ML estimates (not calculations).

compound & space group & system & theory & remark & result \\
\hline
film of cubic Ca (111) on cubic MgRh$_2$O$_4$ (111) & - & - & ML-r²SCAN+rVV10 & this method failed a lab check & work of separation 4.2 J/m² \\
WFe4BeB2 & Pm & (001) surface & ML-RPBE & - & adsorption energy of N by RPBE -1.3 eV \\
Y6Bi17TaO36 & P1 & - & ML-HSE & - & estimated band gap 0.8 eV \\
rhombohedral Ga6 O12 Re1 & R$\bar{3}$ & (0001) face, from the bulk band edges & ML-HSE & - & ionization potential 6.4 eV \\